Estimates, from a fitted model

Table. ML-estimated θ_D [kelvin].
Cu<sub>5</sub>Mo<sub>8</sub>: 415
Sn<sub>4</sub>Co<sub>2</sub>O: 284
Sb<sub>3</sub>Al: 223
B<sub>3</sub>Pt<sub>7</sub>: 253
SrP<sub>3</sub>Au (I4mm): 275
PSnTe: 204
Mg0.9P0.1 (P63/mmc): 391
Tm<sub>6</sub>Al<sub>2</sub>O (P-3m1): 260
CGa2LaW2 (I4/mmm): 307
Co<sub>0.651</sub>Te<sub>2</sub>Ir<sub>0.279</sub>: 254
EuCo10Mo2: 394
EuCdSi: 240
Rb<sub>2</sub>SnP<sub>2</sub>: 179
Mo<sub>5</sub>Ge<sub>0.31</sub>B<sub>2.69</sub>: 542
La<sub>6</sub>BrN<sub>3</sub>O<sub>4</sub> (Pnma): 298
Sr<sub>0.5</sub>Ca<sub>0.5</sub>Co<sub>1.93</sub>As<sub>2</sub>: 272
La<sub>3</sub>Ni<sub>1.89</sub>Sn<sub>6.93</sub>Si<sub>0.07</sub>: 251
Mn<sub>5</sub>Ni<sub>2</sub>: 417
TaGa<sub>2</sub> (P6<sub>4</sub>22): 333
HfCoSb<sub>0.98</sub>Sn<sub>0.02</sub>: 343
CBr<sub>0.32</sub>Cl<sub>3.68</sub>: 164
Ti3Al0.4Ga0.6: 457
CaCe<sub>2</sub>FeO<sub>6</sub>: 434
TaNi<sub>0.3</sub>Fe<sub>0.93</sub>Te<sub>3</sub> (P2<sub>1</sub>/m): 181